{"compound": "Ba2IrAuGe", "space_group": "P4/nmm, tetragonal", "method": "ML-r²SCAN", "elastic constant (C13) [GPa]": 21}
{"compound": "Cr3Bi3B2SbO18", "space_group": "P1, triclinic", "method": "ML-r2SCAN+U", "elastic constant (C13) [GPa]": 36}
{"compound": "Y8SeTe4O3", "space_group": "R-3m", "method": "ML-r2SCAN+rVV10", "elastic constant (C13) [GPa]": 57}
{"compound": "Sn4CaYCu4Ga2O14", "space_group": "C2, monoclinic", "method": "ML-r²SCAN", "elastic constant (C13) [GPa]": 82}
{"compound": "LaIrSb", "space_group": "I41md, tetragonal", "method": "ML-r²SCAN", "elastic constant (C13) [GPa]": 93}
{"compound": "Nb2V3Si", "space_group": "P63/mmc", "method": "ML-r²SCAN", "elastic constant (C13) [GPa]": 145}
{"compound": "Sr2Li4GaSi3", "space_group": "P-4m2, tetragonal", "method": "ML-r²SCAN", "elastic constant (C13) [GPa]": 25}
{"compound": "LaCoYB2C", "space_group": "I-4m2, tetragonal", "method": "ML-r²SCAN", "elastic constant (C13) [GPa]": 80}